# Learned estimates of DFT results

We ran ML-r²SCAN on Rb10Br2Cl2O3 (I4/mmm) and found that its atomization energy per atom is 2.82 eV per atom.
When Mg3Ag4Ge (Im-3m) is calculated with ML-r²SCAN, the absorption cross section per unit volume of a small sphere in water from 700 to 1350 nm is 3.58 μm²/μm³.
When stannite Cu2CdGeTe4(103) on trigonal BaMg2Bi2(10-11) is calculated with ML-r²SCAN+rVV10 with HSE06 band edges, the E_c(film) - E_c(substrate) is -0.63 eV.
We ran ML-r²SCAN+rVV10 on Ba3V2S8 (R-3m) and found that its compressional wave velocity is 4.24 km s⁻¹.
When C4H2ClIN2 (Pnma) is calculated with ML-r²SCAN+rVV10 shifted to the HSE06 gap, the Abbe's number is 21.3.
We ran ML-r²SCAN on ZrVP (P4/nmm) (remark: probably metallic, and in good metals electrons carry most of the heat) and found that its minimum lattice thermal conductivity is 1.32 W/mK.
We ran ML-r²SCAN+rVV10 on Fe2ScSbO5 (P-1) and found that its maximum local magnetic moment is 3.25 μB.
We ran ML-r²SCAN on Pt4Cu3Hg2 (Cmmm) and found that its elastic tensor component C44 is 51.9 GPa.
When Cu2Ge (P4/nmm) is calculated with ML-r²SCAN, the elastic tensor component C13 is 103 GPa.
When La4Ag3Zn (Pmm2) is calculated with ML-r²SCAN, the minimum unscreened plasma energy over polarizations is 2.39 eV.
When the (-111) surface of Nb3MoMn8 (P1) is calculated with ML-r²SCAN, the tensile surface stress τ averaged over in-plane directions is 0.52 N/m.
When NpPb3Se2Br13Cl (P-1) is calculated with ML-r²SCAN+rVV10, the predicted minimum direct energy gap is 1.25 eV.
We ran ML-r²SCAN on MnNi4Pt5 (P4/mmm) and found that its constant-volume specific heat capacity at 298 K is 0.186 J/(g K).
When Y4NiMg12 (Im-3m) is calculated with ML-r²SCAN, the imaginary part of the interband dielectric function at 1.5 eV is 19.4.
We ran ML-r²SCAN on ordered Ti4Se0.5S0.5 (Cm) and found that its atomization energy per atom is 4.91 eV per atom.
When Cu2MgGa2S5 (Cm) (at 300 K) is calculated with ML-r²SCAN, the phonon frequency below which 50% of the heat is carried is 38.9 cm⁻¹.